Surrogate-model predictions

| Crystal | Method | Remark | Work of separation [J/m²] |
|---|---|---|---|
| Fm-3m Ir(111) on Pm-3m ZrRh3(111) | ML-estimated r2SCAN+rVV10 | - | 5.6 |
| P-421c Pd4Se(001) on P63/mcm Ti5Si3(0001) | ML-estimated r2SCAN+rVV10 | - | 4.98 |
| film of Hf5Ge3(10-10) [P6_3/mcm] on ZrRh3(100) [Pm-3m] | ML-estimated r2SCAN+rVV10 | - | 5.33 |
| film of Pd3S(001) [Cmcm] on TmTl(100) [Pm-3m] | ML-estimated r2SCAN+rVV10 | - | 3.98 |
| film of Ni2Si(100) [Pnma] on RbCl(100) [Fm-3m] | ML-estimated r2SCAN+rVV10 | this method failed a lab check: work of separation | 0.59 |
| Pm-3m YbPd(111) on Pm-3m CoAl(110) | ML-estimated r2SCAN+rVV10 | - | 2.84 |
| film of NbIr3(100) [Pm-3m] on InF3(10-14) [R-3c] | ML-estimated r2SCAN+rVV10 | this method failed a lab check: work of separation | 2.76 |
| I4/mcm Mo2B(001) on Fd-3m LiGa(100) | ML-estimated r2SCAN+rVV10 | - | 2.75 |
| film of Pd(100) [Fm-3m] on GaF3(10-14) [R-3c] | ML-estimated r2SCAN+rVV10 | this method failed a lab check: work of separation | 0.7 |
| film of BAs(110) [F-43m] on ZnSnAs2(110) [I-42d] | ML-estimated r2SCAN+rVV10 | - | 1.12 |
| film of LaGa2(10-11) [P6/mmm] on BaSnO3(110) [Pm-3m] | ML-estimated r2SCAN+rVV10 | this method failed a lab check: work of separation | 2.21 |
| film of TlF(100) [Pbcm] on Bi2O3(010) [P2_1/c] | ML-estimated r2SCAN+rVV10 | - | 0.23 |
| film of Ru2Si(010) [Pnma] on HfZrO4(001) [P-1] [baddeleyite (001)] | ML-estimated r2SCAN+rVV10 | this method failed a lab check: work of separation | 1.7 |
| Pnma Sr3GeO(100) on P-3m1 La2O2Se(0001) | ML-estimated r2SCAN+rVV10 | - | 0.62 |
| film of TiSb2(101) [I4/mcm] on SrRuO3(100) [Pnma] | ML-estimated r2SCAN+rVV10 | - | 2.3 |
| film of Au(100) [Fm-3m] on TaAs2(20-1) [C2/m] | ML-estimated r2SCAN+rVV10 | - | 2.04 |
| Ni(001) in contact with MgWO4(−111) | ML-estimated r2SCAN+rVV10 | this method failed a lab check: a work of adhesion's change between two substrates | 1.34 |
| P-3m1 PtTe2(0001) on P-3m1 CaMg2N2(0001) | ML-estimated r2SCAN+rVV10 | this method failed a lab check: work of separation | 0.64 |
| film of KTaO3(100) [Pm-3m] on AgIn5Se8(001) [P-42m] | ML-estimated r2SCAN+rVV10 | - | 0.42 |
| film of HfTe2(0001) [P-3m1] on TiO2(101) [P4_2/mnm] | ML-estimated r2SCAN+rVV10 | this method failed a lab check: work of separation | 0.3 |
| Fd-3m MgCu2(100) on P63/mmc C(0001) | ML-estimated r2SCAN+rVV10 | - | 0.56 |
| Mo(110) on OsO2(101) (rutile structure) | ML-estimated r2SCAN+rVV10 | this method has passed no lab check, and failed one on pairs that react | 4.38 |
| film of LaPd3(111) [Pm-3m] on Ag3Sn(100) [Pmmn] | ML-estimated r2SCAN+rVV10 | - | 2.33 |
| film of Ti3Al(10-10) [P6_3/mmc] on Zr3Te(100) [I-4] | ML-estimated r2SCAN+rVV10 | - | 3.13 |